Neural-network predictions for materials that may not exist

hafnium metal (Hf) (P63/mmc, no. 194), Au at infinite dilution by ML-r2SCAN → impurity solution energy relative to its pure element -0.46 eV